Estimates from a network trained on simulations for possibly hypothetical materials

Q: What does ML-DFT-r2SCAN give for the strontium magnesium silicide SrMgSi (Pnma) (remark: without LO-TO splitting)?
A: The highest zone-center phonon frequency is 286 cm⁻¹.

Q: What does ML-DFT-r2SCAN give for the americium zirconium oxide Am₆ZrO₁₂ (R3̄)?
A: The predicted band gap is 0.00 eV.

Task: estimate the ML-r²SCAN with HSE06's shift result for GeSbSe glass (atomic ratio Ge:Sb:Se = 24:5:71) (remark: a learned potential made the glass; this method failed a lab check).
Answer: predicted Tauc gap 1.70 eV

Q: What does ML-DFT-HSE06 give for amorphous Si70Sm20Mg10 oxynitride with 36% N (remark: a learned potential made the glass)?
A: The predicted gap with tail states is 4.40 eV.

Task: estimate the ML model of the study of a defect (r²SCAN, against HSE06's band edges, with one trapped carrier's self-interaction removed) result for fluorine replacing tellurium in magnesium zinc telluride MgZn₃Te₄ (P4̄3m) (remark: further charges may be stable).
Answer: defect's formation energy in mid-gap, under the growth that favours it 2.22 eV

Task: estimate the ML-DFT-r2SCAN result for the potassium sodium indium oxide KNaIn₂O₄ (R3̄m).
Answer: mean linear thermal expansion at 300 K 14.0 ppm/K

Q: What does ML-DFT-r2SCAN give for Sc2Se4AlGe3 (P-4m2)?
A: The predicted band gap is 0.00 eV.

Task: estimate the ML-DFT-r2SCAN result for the strontium nickel phosphide SrNi₆P₂ (Cmmm).
Answer: predicted band gap 0.00 eV

Task: estimate the ML-DFT-r2SCAN result for H₂Mg₃ (P4/m).
Answer: predicted band gap 0.00 eV

Q: What does ML-DD-RSH-CAM give for F vacancy in KSbF6 (R-3m) (remark: further charges may be stable)?
A: The transition level above valence band (+1/0) is 8.14 eV.

Task: estimate the ML-DFT-r2SCAN result for Nb₆In₃Ga₃Co₆Ir₄Rh₂ (P4̄m2).
Answer: formation energy -0.42 eV per atom

Q: What does ML-r²SCAN+rVV10 give for C₄Br₂F₂P₂O₃ (P2₁2₁2₁)?
A: The shear modulus is 5.4 GPa.